Surrogate-model predictions

compound & space group & case & functional & remark & result \\
\hline
wurtzite AlN & P63mc & Sc on Al's site next to Ta on Al's site & ML-estimated HSE06 & - & pair binding energy (Fermi energy at the conduction band edge, > 0 is attractive) 0.64 eV \\
Si-I & - & complex formed by an interstitial vanadium atom and Se on a lattice site & ML-estimated HSE06 & shallow levels aren't counted & trap level E$_{t}$ − E$_{v}$ (+/0) 0.97 eV \\
monoclinic HfO$_{2}$ & - & N–B defect pair (N$_{i}$–B$_{Hf}$) & surrogate HSE06 & - & pair binding energy (neutral pair from neutral constituents, > 0 is attractive) 3.67 eV \\
4H-SiC & - & Te–Bi defect pair (TeSi–BiSi) & ML-HSE06 & shallow levels aren't counted & trap level E$_{t}$ − E$_{v}$ (3+/+) 1.56 eV \\
rutile SnO$_{2}$ & - & Cl–Mg defect pair (Cl$_{i}$–Mg$_{Sn}$) & estimated HSE06 & - & pair binding energy (Fermi energy at mid-gap, > 0 is attractive) 1.73 eV \\
m-ZrO$_{2}$ & - & Sn–Sb defect pair (SnZr–SbZr) & ML-estimated HSE06 & shallow levels aren't counted & trap level E$_{t}$ − E$_{v}$ (+/−) 3.55 eV \\
tetragonal SnO & - & Sr$_{i}$ migration, doubly positive & estimated r2SCAN & - & migration barrier 0.8 eV \\
orthorhombic NiSi & - & diffusion of the Y$_{Ni}$-Vac$_{Ni}$ complex & ML-predicted r2SCAN & - & migration barrier 2.52 eV \\
zincblende ZnSe & - & As$_{i}$ migration, singly negative & ML-predicted r2SCAN & - & migration barrier 0.65 eV \\
beta-Si$_{3}$N$_{4}$ & P6$_{3}$/m, hexagonal & Sn–B defect pair (SnSi–BSi) & surrogate HSE06 & - & pair binding energy (B$_{Si}^{0}$ + Sn$_{Si}^{0}$ → (B$_{Si}$-Sn$_{Si}$)$^{0}$, > 0 is attractive) 0.32 eV \\
α-Al$_{2}$O$_{3}$ & - & Sb–Fe defect pair (SbAl–FeAl) & estimated HSE06 & - & pair binding energy (Fe$_{Al}^{2-}$ + Sb$_{Al}^{2-}$ → (Fe$_{Al}$-Sb$_{Al}$)$^{4-}$, > 0 is attractive) -0.4 eV \\
A-La$_{2}$O$_{3}$ & - & N–Lu defect pair (NO–LuLa) & estimated HSE06 & shallow levels aren't counted & trap level E$_{t}$ − E$_{v}$ (2+/0) 2.12 eV \\
alpha-quartz SiO2 & P3221 & Hf on Si's site next to Na on Si's site & ML-predicted HSE06 & shallow levels aren't counted & trap level E$_{t}$ − E$_{v}$ (−/2−) 3.97 eV \\
GaP & F-43m & Si migration by the vacancy mechanism, zinc-blende, on P's site, paired with a vacancy of P, charge 0 & ML-estimated r2SCAN & - & migration barrier 2.71 eV \\
InGaZnO$_{4}$ (indium gallium zinc oxide) & P2/m, monoclinic & vacancy–Nb defect pair (VIn–NbIn), ordered alloy phase & ML-HSE06 & shallow levels aren't counted & trap level E$_{t}$ − E$_{v}$ (0/−) 1.01 eV \\
ZrSiO4 & I41/amd & Pt migration by the interstitial mechanism, zircon-type, charge 0 & surrogate r2SCAN & - & migration barrier 0.58 eV \\
bixbyite In$_{2}$O$_{3}$ & - & C$_{i}$ migration, doubly positive & estimated HSE06 & - & migration barrier 1.65 eV \\
ZB GaAs & - & vacancy–As defect pair (VAs–AsGa) & ML-predicted HSE06 & shallow levels aren't counted & trap level E$_{t}$ − E$_{v}$ (2+/+) 0.16 eV \\
β-Ga$_{2}$O$_{3}$ & C2/m, monoclinic & complex formed by an interstitial vanadium atom and a Se dopant on an O site & ML-predicted HSE06 & - & pair binding energy (Fermi level at the host's own trapped hole's level, > 0 is attractive) -1.98 eV \\
diamond-cubic Ge & - & P$_{i}$ migration, net charge 0 & ML-r2SCAN & - & migration barrier 0.46 eV \\
HfZrO$_{4}$ (hafnium zirconium oxide) & Pc, monoclinic & P–As defect pair (PHf–AsZr), ordered alloy phase & surrogate HSE06 & - & pair binding energy (Fermi energy at mid-gap, > 0 is attractive) 0.57 eV \\
cuprite (Cu$_{2}$O) & - & H–Zr defect pair (H$_{i}$–Zr$_{Cu}$) & ML-estimated HSE06 & shallow levels aren't counted & trap level E$_{t}$ − E$_{v}$ (2+/+) 0.08 eV \\
zincblende BN & - & pair made of a Cu dopant on a B site and a Mg dopant on a B site & ML-predicted HSE06 & - & pair binding energy (Cu$_{B}^{0}$ + Mg$_{B}^{0}$ → (Cu$_{B}$-Mg$_{B}$)$^{0}$, > 0 is attractive) 1.04 eV \\
C54 TiSi$_{2}$ & - & diffusion of the K$_{Si}$-Vac$_{Si}$ complex & ML-predicted r2SCAN & - & migration barrier 1.79 eV \\